Estimated by a model fitted to DFT

monoclinic HfO2 [P21/c], Ag on Hf's site next to K on Hf's site
functional: ML-predicted HSE06
remark: shallow levels aren't counted
(-5/-6) transition level above the valence band: 2.92 eV

diamond cubic Si [Fd-3m], interstitial C next to interstitial Cl
functional: ML-predicted HSE06
remark: shallow levels aren't counted
(0/-1) acceptor level above the valence band: 0.99 eV